Properties predicted by machine learning (not simulated directly).

formula & symmetry & functional & predicted electronic band gap [eV] \\
\hline
ScHf3C2Se2 & P3m1 & ML-r2SCAN meta-GGA & 0.00 \\